{"formula": "Ni₂InNbO₆ (02-21)", "sg": "R3, No. 146", "case": "from the bulk band edges", "xc": "ML-HSE", "conduction band minimum below the vacuum level [eV]": 3.26}
{"formula": "LiMg2BSe4", "sg": "Cm", "case": "(110) surface, from the bulk band edges", "xc": "ML-r²SCAN+rVV10", "conduction band minimum below the vacuum level [eV]": 3.36}
{"formula": "BeCd₂Se₃ (100)", "sg": "Imm2, No. 44", "case": "from the bulk band edges", "xc": "ML-HSE", "conduction band minimum below the vacuum level [eV]": 4.05}
{"formula": "MgN2O6", "sg": "Pbcn", "case": "(001) surface, from the bulk band edges", "xc": "ML-r²SCAN", "conduction band minimum below the vacuum level [eV]": 4.87}
{"formula": "TiS₂ (100)", "sg": "I-42d, No. 122", "case": "from the bulk band edges", "xc": "ML-HSE", "conduction band minimum below the vacuum level [eV]": 5.35}
{"formula": "Ca₃AlSb₃ (210)", "sg": "Pnma, No. 62", "case": "from the bulk band edges", "xc": "ML-HSE", "conduction band minimum below the vacuum level [eV]": 3.17}
{"formula": "YBe₃N₃ (211)", "sg": "Pm-3n, No. 223", "case": "from the bulk band edges", "xc": "ML-HSE", "conduction band minimum below the vacuum level [eV]": 1.67}
{"formula": "NaAgS", "sg": "Pnma", "case": "(101) surface, from the bulk band edges", "xc": "ML-HSE", "conduction band minimum below the vacuum level [eV]": 2.42}
{"formula": "SiPSe (201)", "sg": "C2/m, No. 12", "case": "from the bulk band edges", "xc": "ML-r²SCAN+rVV10", "conduction band minimum below the vacuum level [eV]": 4.14}
{"formula": "Ba₂MgF₆ (111)", "sg": "I4/mmm, No. 139", "case": "from the bulk band edges", "xc": "ML-r²SCAN", "conduction band minimum below the vacuum level [eV]": 0.48}
{"formula": "ZnP2", "sg": "P43212", "case": "(103) surface, from the bulk band edges", "xc": "ML-r²SCAN", "conduction band minimum below the vacuum level [eV]": 3.85}
{"formula": "MgBaS₂ (10-10)", "sg": "P3₂21, No. 154", "case": "from the bulk band edges", "xc": "ML-HSE", "conduction band minimum below the vacuum level [eV]": 1.59}
{"formula": "Ag₂Ti₂Ga₂S₁₁ (100)", "sg": "Pnma, No. 62", "case": "from the bulk band edges", "xc": "ML-HSE", "conduction band minimum below the vacuum level [eV]": 4.49}
{"formula": "C₁₈H₁₀Br₄O₄Zn (01-1)", "sg": "P-1, No. 2", "case": "from the bulk band edges", "xc": "ML-HSE", "conduction band minimum below the vacuum level [eV]": 2.70}
{"formula": "Cd4(Ge2S6)3", "sg": "C2/m", "case": "(001) surface, from the bulk band edges", "xc": "ML-r²SCAN+rVV10", "conduction band minimum below the vacuum level [eV]": 4.34}
{"formula": "YVO4", "sg": "C2/c", "case": "(11-1) surface, from the bulk band edges", "xc": "ML-HSE", "conduction band minimum below the vacuum level [eV]": 2.93}